Estimated by a model fitted to DFT

We ran ML-predicted r²SCAN+rVV10 on Im-3m Fe(110) on Pnma Pt3Ge2(100) and found that its work per unit area to separate the interface into two free surfaces is 3.75 J/m².
We ran ML-predicted r²SCAN+rVV10 on Fm-3m Al(111) on Fm-3m SnF3(111) (remark: this method failed a lab check: work of separation) and found that its work per unit area to separate the interface into two free surfaces is 0.82 J/m².
When a film of P63/mcm Nb5N6(0001) on I41/a BaAu2O4(110) is calculated with ML-predicted r²SCAN+rVV10 (remark: this method failed a lab check: work of separation), the work per unit area to separate the interface into two free surfaces is 3.62 J/m².
When a film of Fddd Ag2SeO4(001) on Fm-3m ZrO2(111) is calculated with ML-predicted r²SCAN+rVV10, the work per unit area to separate the interface into two free surfaces is 1.24 J/m².
We ran ML-predicted r²SCAN+rVV10 on a film of P63/mmc Ti3SiC2(0001) on P63/mmc Dy(10-11) and found that its work per unit area to separate the interface into two free surfaces is 3.52 J/m².
We ran ML-predicted r²SCAN+rVV10 on a film of P-6m2 WC(10-10) on Fm-3m ScB12(110) and found that its work per unit area to separate the interface into two free surfaces is 4.29 J/m².
We ran ML-predicted r²SCAN+rVV10 on a film of I4/mcm TiSb2(101) on Fm-3m SnTe(100) (remark: this method failed a lab check: work of separation) and found that its work per unit area to separate the interface into two free surfaces is 0.87 J/m².
When a film of Imma BaAg2(011) on P63/mmc VP(10-10) is calculated with ML-predicted r²SCAN+rVV10, the work per unit area to separate the interface into two free surfaces is 1.27 J/m².
When a film of P42/mnm RuO2(100) on R-3m NaInS2(10-14) is calculated with ML-predicted r²SCAN+rVV10 (remark: this method failed a lab check: work of separation), the work per unit area to separate the interface into two free surfaces is 0.48 J/m².
When a film of Pnma K2SO4(100) on Pnma LaBO3(011) is calculated with ML-predicted r²SCAN+rVV10, the work per unit area to separate the interface into two free surfaces is 0.93 J/m².
When a film of P4/mbm V3B2(110) on P63/mmc TaS2(0001) is calculated with ML-predicted r²SCAN+rVV10, the work per unit area to separate the interface into two free surfaces is 3.19 J/m².
When a film of Pm-3m HfIr3(111) on P63mc BeO(0001)A is calculated with ML-predicted r²SCAN+rVV10 (remark: this method failed a lab check: work of separation), the work per unit area to separate the interface into two free surfaces is 2.14 J/m².
When Ce(001) on SiC(10−10) (4H structure) is calculated with ML-predicted r²SCAN+rVV10 (remark: this method failed its lab check), the reversible work per unit area to separate the interface into two free surfaces is 3.54 J/m².
We ran ML-predicted r²SCAN+rVV10 on P-4m2 HgCdTe2(112) [zincblende (110)] on Pnma YFeO3(100) and found that its work per unit area to separate the interface into two free surfaces is 0.65 J/m².
When Ce(001) on Ti-ended TiB2(0001) (aluminium diboride structure) is calculated with ML-predicted r²SCAN+rVV10 (remark: this method has passed no lab check, and failed one on pairs that react), the reversible work per unit area to separate the interface into two free surfaces is 3.04 J/m².
We ran ML-predicted r²SCAN+rVV10 on Pmmn CrSBr(001) on P-3m1 MgBe2N2(10-11) and found that its work per unit area to separate the interface into two free surfaces is 0.35 J/m².